Estimates, from a fitted model

# ML-estimated dielectric constant; ML-estimated total thermal conductivity [W m⁻¹ K⁻¹]; ML-estimated temperature of fusion [K]; ML-estimated enthalpy of formation ΔH_f [eV/atom]; ML-estimated energy gap [eV]
Be2 Ge1 O7 Tm2: 11.0, 4.44, 1935, -3.2, 5.91
Pb₀.₇₉Zn₀.₂₁SnO₃: 43.3, 1.87, 1416, -1.7, 3.26
Eu5Ho8Mn4O21: 17.9, 2.23, 2025, -3.4, 1.97
Eu4 Nd1 O9 Sc1: 19.3, 3.11, 2303, -3.6, 3.40
Cu1 F3 Rb1: 7.0, 2.03, 1055, -2.4, 3.24
Ca2 Ge2 Mg1 O7: 12.8, 2.35, 1631, -2.7, 5.49
Ba2Ca0.9Zn0.428Cu1.712O8Tl1.96: 18.4, 1.89, 1465, -1.8, 1.51
Na3 Nd9 O27 Rh8: 17.9, 2.42, 1909, -2.4, 1.71
DyAgO2: 10.1, 5.6, 2053, -2.5, 3.51
O7 Se2 Yb2: 11.6, 3.06, 1497, -2.3, 3.83
Zn2EuO5: 12.7, 3.32, 1395, -1.9, 2.49
PCuLiO4 (space group Pnma): 7.5, 3.44, 1162, -2.1, 3.27
benitoite-type TiBaGe₃O₉: 11.8, 2.16, 1625, -2.4, 3.91
Sr2SmNbO6: 30.4, 1.96, 2571, -3.4, 3.86
Te₀.₂₅S₀.₇₅: 11.7, 1.60, 527, 0.00, 1.99
Y4I5: 10.5, 1.48, 1289, -1.3, 0.45
La3 O10 Sr4 Y1: 24.2, 1.16, 2163, -3.5, 5.15
CaCo₀.₉₂Al₀.₁₆Ge₁.₉₂O₅.₈₅S₀.₁₅: 9.7, 2.84, 1564, -2.2, 3.23
H₄C₄I₅: 4.61, 2.03, 460, 0.16, 2.57
N1 Rb3: 8.3, 1.26, 573, 0.08, 1.06
Ca1 Cr2 Cu1 O13 Sb2: 9.2, 2.78, 1195, -1.8, 1.70
Ca1 Co2 P4 Se14: 10.4, 2.23, 895, -0.42, 1.66
O6 Pb1 Sr1 W2: 31.4, 4.10, 1740, -2.2, 0.74
Bi6 Fe3 Lu4 S18: 33.9, 0.87, 1330, -1.0, 0.70